* ordered GaAs0.5P0.5 [P-4m2], Mg substituting for Ga: ML-r2SCAN with HSE06 band edges (remark: further charges may be stable) transition level above valence band (0/-1) 0.02 eV
* MgAs2 [I4_122], C substituting for As: ML-r2SCAN with HSE06 band edges (remark: further charges may be stable) transition level above valence band (0/-1) 0.53 eV
* Ge4Se9 [Pca2_1], N substituting for Se: ML-r2SCAN+rVV10 with HSE06 band edges (remark: further charges may be stable) transition level above valence band (0/-1) 1.03 eV
* TeSe5 [C2], C substituting for Se: ML-r2SCAN+rVV10 with HSE06 band edges (remark: further charges may be stable) transition level above valence band (0/-1) 0.85 eV
* Cs2NaInSb2 [Ibam], Na on In's site: ML-r2SCAN+rVV10 with HSE06 band edges (remark: further charges may be stable) transition level above valence band (0/-1) 0.23 eV
* pyrochlore Lu2Sn2O7, Ir substituting for Sn: ML-r2SCAN with HSE06 band edges (remark: further charges may be stable) transition level above valence band (0/-1) 2.98 eV
* Sm2Ti2O5S2 [I4/mmm], Co on Ti's site: ML-r2SCAN with HSE06 band edges (remark: further charges may be stable; 4f levels left out) transition level above valence band (0/-1) 0.33 eV
* MgBeSe2 [P-4m2], Fe substituting for Mg: ML-r2SCAN+rVV10 with HSE06 band edges (remark: further charges may be stable) transition level above valence band (0/-1) 3.09 eV